ML-DFT (r2SCAN) predicts that PtBi in contact with AlGaN2(10-10) has an interfacial energy per unit area (γ_int) of 1.87 J/m^2.
ML-DFT (r2SCAN) gives amorphous Mo54Ta38B8 (remark: a learned potential made the glass) a ΔE_form of 0.14 eV atom⁻¹.